compound  space group  case  theory  result
BaZnPtO4  Imma  (101) surface  ML-r2SCAN  ionization energy 2.5 eV
CaYMg₂Al₆  I4̄m2, No. 119  -  ML-r2SCAN  plasma frequency 4.0 eV
TlBeCl₃  P6₃/mmc, No. 194  -  ML-HSE06  electronic permittivity 3.3
SrPdIn  Pnma, No. 62  -  ML-r2SCAN  formation energy -0.7 eV/atom